TaTi6Cr3Fe3 in P-6 | ML-r²SCAN | predicted VBM–CBM gap 0.00 eV
Ca8Ir2Ga in Cm | ML-r²SCAN | predicted VBM–CBM gap 0.00 eV